Surrogate-model predictions

compound  symmetry  system  method  result
alpha-aluminium oxide  R-3c  iron dopant on an aluminum site complexed with a lutetium dopant on an aluminum site  estimated DFT-HSE06  binding energy E$_{b}$ for Fe$_{Al}$ (q = -1) + Lu$_{Al}$ (q = 0) → (Fe$_{Al}$–Lu$_{Al}$) (q = -1) (positive means attraction) 0.23 eV
monoclinic hafnium dioxide  -  lithium dopant on a hafnium site complexed with a tungsten dopant on a hafnium site  estimated DFT-HSE06  binding energy E$_{b}$ for Fermi level at the conduction band minimum (positive means attraction) -0.85 eV
monoclinic zirconium oxide  P2$_{1}$/c  silicon dopant on a zirconium site complexed with a zinc dopant on a zirconium site  ML-DFT-HSE06  binding energy E$_{b}$ for neutral defects (positive means attraction) 1.01 eV
beta-Ga2O3  C2/m  vacancy of Ga next to interstitial Co  ML-estimated DFT-HSE06  binding energy E$_{b}$ for V$_{Ga}$ (q = 0) + Co$_{i}$ (q = +2) → (V$_{Ga}$–Co$_{i}$) (q = +2) (positive means attraction) 2.4 eV
zinc-blende GaAs  F-43m  In on Ga's site next to Si on Ga's site  ML-DFT-HSE06  binding energy E$_{b}$ for neutral defects (positive means attraction) 0.02 eV
cubic yttrium(III) oxide  Ia-3  scandium dopant on an yttrium site complexed with the hydrogen interstitial  ML-DFT-HSE06  binding energy E$_{b}$ for Sc$_{Y}$ (q = 0) + H$_{i}$ (q = -1) → (Sc$_{Y}$–H$_{i}$) (q = -1) (positive means attraction) 0.04 eV
bixbyite In2O3  Ia-3  Hf on In's site next to interstitial K  estimated DFT-HSE06  binding energy E$_{b}$ for Hf$_{In}$ (q = +1) + K$_{i}$ (q = +1) → (Hf$_{In}$–K$_{i}$) (q = +2) (positive means attraction) -0.29 eV
CuAu-I ordered InGaAs2  P-4m2  B on Ga's site next to interstitial F, an ordered alloy  estimated DFT-HSE06  binding energy E$_{b}$ for B$_{Ga}$ (q = 0) + F$_{i}$ (q = -1) → (B$_{Ga}$–F$_{i}$) (q = -1) (positive means attraction) 0.07 eV
fluorite cerium(IV) oxide  -  zinc dopant on a cerium site complexed with the carbon interstitial  ML-predicted DFT-HSE06  binding energy E$_{b}$ for Zn$_{Ce}$ (q = -2) + C$_{i}$ (q = +4) → (Zn$_{Ce}$–C$_{i}$) (q = +2) (positive means attraction) 2.87 eV
3C-carborundum  -  aluminum dopant on a carbon site complexed with a germanium dopant on a silicon site  estimated DFT-HSE06  binding energy E$_{b}$ for Fermi level at the valence band maximum (positive means attraction) 0.23 eV
diamond cubic elemental silicon  Fd-3m  substitutional zirconium complexed with the nitrogen interstitial  ML-predicted DFT-HSE06  binding energy E$_{b}$ for Fermi level at the valence band maximum (positive means attraction) 0.8 eV
2H-aluminium nitride  -  bromine dopant on a nitrogen site complexed with a bromine dopant on a nitrogen site  ML-DFT-HSE06  binding energy E$_{b}$ for Br$_{N}$ (q = 0) + Br$_{N}$ (q = 0) → (Br$_{N}$–Br$_{N}$) (q = 0) (positive means attraction) 0.41 eV
indium gallium zinc oxide  P2/m  phosphorus dopant on an indium site complexed with the nitrogen interstitial, modeled as an ordered alloy  surrogate DFT-HSE06  binding energy E$_{b}$ for neutral defects (positive means attraction) 2.23 eV
ZrSiO4  I41/amd  Fe on Si's site next to interstitial F  estimated DFT-HSE06  binding energy E$_{b}$ for Fe$_{Si}$ (q = 0) + F$_{i}$ (q = 0) → (Fe$_{Si}$–F$_{i}$) (q = 0) (positive means attraction) 1.08 eV
ordered Hf$_{0.5}$Zr$_{0.5}$O$_{2}$  Pc  magnesium dopant on a zirconium site complexed with a silicon dopant on a hafnium site, modeled as an ordered alloy  surrogate DFT-HSE06  binding energy E$_{b}$ for Mg$_{Zr}$ (q = -2) + Si$_{Hf}$ (q = 0) → (Mg$_{Zr}$–Si$_{Hf}$) (q = -2) (positive means attraction) 0.47 eV
rutile GeO2  P42/mnm  Ca on Ge's site next to Sn on Ge's site  ML-predicted DFT-HSE06  binding energy E$_{b}$ for neutral defects (positive means attraction) 0.13 eV